Calculated results with some random noise added

Task: estimate the approximate HSE06 result for Al occupying one Hf site as a nearest neighbour of substitutional F on the O site in Hf0.5Zr0.5O2 in hafnia's polar orthorhombic form, with Hf and Zr in alternate (001) planes.
Answer: thermodynamic charge transition level (+1/0) from the valence band 0.67 eV

Q: What does approximate HSE06 give for a complex of one C atom in place of a host N atom and a single B atom replacing Al at nearest-neighbour separation in 2H-AlN (remark: B_Al–C_N(+3) has rearranged away from the named sites)?
A: The (+3/+2) level measured from the valence band maximum is 1 eV.